Surrogate-model predictions

- tetragonal SrTiO3 (space group I4/mcm), C on O's site next to Cd on Sr's site: estimated HSE06 hybrid DFT binding energy (positive if they attract) (C_O(-1) + Cd_Sr(0) → C_O–Cd_Sr(-1)) 0.47 eV
- C (space group Fd-3m), Ge on C's site next to interstitial Li: ML-estimated HSE06 hybrid DFT binding energy (positive if they attract) (Ge_C(0) + Li_i(+1) → Ge_C–Li_i(+1)) 0.27 eV
- hexagonal La2O3 (space group P-3m1), interstitial N next to interstitial N: ML-HSE06 hybrid DFT (remark: shallow levels aren't counted) transition level above valence band (+3/+2) 1.54 eV
- α-Al2O3, C–Te complex (C_{Al}–Te_{O}): estimated HSE06 hybrid DFT (remark: shallow levels aren't counted) transition level above valence band (-2/-3) 6.24 eV
- baddeleyite (ZrO2), In–N complex (In_{Zr}–N_{O}): ML-estimated HSE06 hybrid DFT binding energy (positive if they attract) (In_Zr(-1) + N_O(+5) → In_Zr–N_O(+4)) 1.61 eV
- monoclinic Ga2O3, Mg–Fe complex (Mg_{Ga}–Fe_{i}): ML-predicted HSE06 hybrid DFT binding energy (positive if they attract) (Mg_Ga(-1) + Fe_i(0) → Mg_Ga–Fe_i(-1)) 0.25 eV
- 4H-SiC (space group P63mc), Te–Fe complex (Te_{Si}–Fe_{i}): ML-HSE06 hybrid DFT (remark: shallow levels aren't counted) transition level above valence band (+1/0) 2.18 eV
- ordered Hf0.5Zr0.5O2 (space group Pc), Ge–O complex (Ge_{Hf}–O_{Hf}), ordered mixed crystal: estimated HSE06 hybrid DFT binding energy (positive if they attract) (Ge_Hf(0) + O_Hf(+2) → Ge_Hf–O_Hf(+2)) 0.83 eV
- polar orthorhombic HfO2, Au_{i} diffusion, q=+2: ML-r2SCAN meta-GGA migration barrier 1.71 eV
- wurtzite BeO, migration of the W_{Be}–V_{Be} pair, q=-1: ML-predicted r2SCAN meta-GGA migration barrier 2.74 eV
- CuAu-type In0.5Ga0.5As, Mg–P complex (Mg_{Ga}–P_{In}), ordered mixed crystal: ML-estimated HSE06 hybrid DFT binding energy (positive if they attract) (Mg_Ga(-1) + P_In(+2) → Mg_Ga–P_In(+1)) 0.71 eV
- diamond cubic Si, Be–Mn complex (Be_{i}–Mn_{i}): surrogate HSE06 hybrid DFT (remark: shallow levels aren't counted) transition level above valence band (+2/+1) 0.13 eV
- alpha-quartz SiO2, Li–S complex (Li_{Si}–S_{O}): estimated HSE06 hybrid DFT binding energy (positive if they attract) (Fermi level at the conduction band's bottom) 0.96 eV
- HfSiO4 (space group I41/amd), Be on Si's site next to Br on O's site: ML-predicted HSE06 hybrid DFT (remark: shallow levels aren't counted) transition level above valence band (+3/+1) 0.61 eV
- anatase TiO2 (space group I41/amd), Ni on Ti's site next to Y on Ti's site: ML-predicted HSE06 hybrid DFT binding energy (positive if they attract) (between neutral defects) 0.48 eV
- CaF2 (space group Fm-3m), Ni migration by the vacancy mechanism, fluorite-type, on Ca's site, paired with a vacancy of Ca, charge 0: estimated r2SCAN meta-GGA migration barrier 2.15 eV